| Compound | Symmetry | System | Theory | Remark | (0/−) CTL below the CBM [eV] |
|---|---|---|---|---|---|
| MgGa4As4Se | R3m | C on Se's site | ML-r²SCAN+rVV10 with HSE06 band edges | further charges may be stable | 1.3 |
| CsCr(CO3)2 | R-3 | B on the C site | ML-r²SCAN with HSE06 band edges | further charges may be stable | 3.0 |
| Ca2Sn2As3P | C2 | As vacancy | ML-DD-RSH-CAM | further charges may be stable | 0.8 |
| gallium aluminum phosphide GaAl2P3 | Cc | O on the P site | ML-DFT-HSE06 | further charges may be stable | 0.6 |
| zinc oxide ZnO | P63mc | Ag on the Zn site | ML-DD-RSH-CAM | further charges may be stable | 1.7 |
| gallium antimonide GaSb | P63mc | Mn on the Ga site | ML-DFT-HSE06 | further charges may be stable | 0.7 |
| barium yttrium copper telluride BaYCuTe3 | Cmcm | N on the Te site | ML-DFT-HSE06 | further charges may be stable | 1.1 |
| barium mercury selenide BaHg2Se3 | Fdd2 | interstitial Ba | ML-DFT-HSE06 | further charges may be stable | 0.0 |